Estimates for ideal, clean interfaces

Compound & Theory & Remark & Work of separation W_sep [J/m^2] \\
\hline
P4/mmm NbIr(101)/P3121 GeO2(10-11) interface & ML-estimated r2SCAN+rVV10 & this method failed a lab check: work of separation & 2.67 \\
Fd-3m LiGa(111)/I4/mmm Pa(110) interface & ML-estimated r2SCAN+rVV10 & - & 2.11 \\
P6/mmm LaCu2(10-11)/Cmcm NiB(110) interface & ML-estimated r2SCAN+rVV10 & - & 3.49 \\
Cmcm ScSi(010) on Fm-3m CaF2(110) & ML-estimated r2SCAN+rVV10 & this method failed a lab check: work of separation & 1.23 \\